Q: What does ML-HSE06 give for monoclinic Zn2Nb3Hf12N8 (space group Cm)?
A: The estimated band gap Eg is 0.00 eV.

Task: estimate the ML-HSE06+D3 result for SrSn2S3 (space group Pnma).
Answer: estimated band gap Eg 1.37 eV

Q: What does ML-HSE06 give for monoclinic Tl2LaCa3 (space group P21/c)?
A: The estimated band gap Eg is 0.00 eV.

Task: estimate the ML-HSE06 result for orthorhombic Sn3TiO8 (space group Immm).
Answer: estimated band gap Eg 3.81 eV

Q: What does ML-HSE06 give for triclinic NiCa2F8 (space group P-1)?
A: The estimated band gap Eg is 3.24 eV.

Q: What does ML-HSEsol give for Ag31Au(SeO4)8Te8 (space group Pmmm)?
A: The estimated band gap Eg is 0.80 eV.

Q: What does ML-HSE06 give for rhombohedral Th7CeBr8N8 (space group R-3m)?
A: The estimated band gap Eg is 2.27 eV.

Q: What does ML-HSE06 give for SrPtO3 (space group P63/mmc)?
A: The estimated band gap Eg is 3.25 eV.

Q: What does ML-HSE06 give for In2SnTe5 (space group P1)?
A: The estimated band gap Eg is 1.10 eV.

Q: What does ML-HSE06 give for Fe9Se8 (space group P21/m)?
A: The estimated band gap Eg is 0.28 eV.

Q: What does ML-G0W0 with spin-orbit coupling give for SrZn2O3 (space group Cc)?
A: The estimated band gap Eg is 3.52 eV.

Task: estimate the ML-HSE06 result for monoclinic Bi3VTe3O16 (space group P21).
Answer: estimated band gap Eg 3.45 eV